Please note that all values here are machine-learned estimates of the indicated method's results, not actual calculations or measurements. Some random noise has been added.

The table lists the ML-r2SCAN+rVV10 relaxed work of separation for the TiN (001)/NbB (010) junction incorporating O impurities at 6.0e14 cm⁻² (remark: this method has passed no lab check, and failed one on pairs that react) as 1.8 J/m^2.
The ML-r2SCAN+rVV10 prediction for the relaxed separation work of an overlayer of Bi (0001) on baddeleyite-structured ZrO₂ (1̄11) with 5.3e14 Mg atoms per square centimetre at the buried interface (remark: this method failed a lab check: a work of adhesion's change between two substrates) is 0.8 J/m^2.
We report the ML-DFT (r2SCAN) work of separation (relaxed separated slabs minus the joined interface, per unit area, with the impurity on its preferred side) for the interface between Ni (001) and SrO-terminated SrTiO₃ (001) containing S impurities at 6.6e14 cm⁻² (remark: not checked against measurements) as 0.4 J/m^2.
Note on Au (111) deposited over 9.6 atoms of S per square nanometre on C49-structured TiSi₂ (010) (remark: not checked against measurements): separation energy per unit area (after relaxation, impurity kept on the side that minimizes the energy) with ML-DFT (r2SCAN) is 0.3 J/m^2.
ML-DFT (r2SCAN) | Rh (111) on corundum-structured Al₂O₃ (0001) with 8.9 Ti atoms per square nanometre trapped beneath the film (remark: not checked against measurements) | relaxed work of separation (impurity left on the energetically preferred surface) | 2.3 J/m^2
The ML-DFT (r2SCAN) work of separation for the Ni (111)-on-MgGa₂O₄ (001) interface carrying a sheet density of 1.4e15 F atoms per cm² (remark: not checked against measurements) is 0.3 J/m^2.
Entry for the CuZn (110)/GaN (101̄0) stack with 5.1 atoms of Cl per square nanometre between the layers (remark: this method failed its lab check): ML-r2SCAN+rVV10 work of separation (relaxed, with the impurity staying on whichever surface gives the lower energy) = 0.7 J/m^2.
For Pd (001) on TiN (001) with 8.4 atoms of Ti per square nanometre trapped beneath the film (remark: not checked against measurements), ML-DFT (r2SCAN) gives the relaxed separation work as 2.6 J/m^2.
ML-r2SCAN+rVV10 | Pt (111) in contact with B-terminated TiB₂ (0001) across an interface containing N at a coverage of 0.44 ML (remark: this method has passed no lab check, and failed one on pairs that react) | relaxed interfacial work of separation | 2.9 J/m^2
This section concerns Os (0001) bonded to C54-structured TiSi₂ (010) with 0.69 ML of C in between (remark: not checked against measurements), whose relaxed work of separation (cost per unit area of detaching the film, with the impurity on the more favourable face) in ML-DFT (r2SCAN) is 2.80 J/m^2.
According to ML-DFT (r2SCAN), the film-substrate work of separation (including relaxation, with the impurity remaining on the surface where it is more stable) for Ni (001) deposited over 5.2 atoms of O per square nanometre on LiF (110) (remark: not checked against measurements) equals 0.40 J/m^2.
We report the ML-r2SCAN+rVV10 relaxed work of separation (cost per unit area of detaching the film, with the impurity on the more favourable face) for the Ag (111)/CoSi₂ (111) junction incorporating O at 0.17 monolayer coverage (remark: this method has passed no lab check, and failed one on pairs that react) as 1.8 J/m^2.
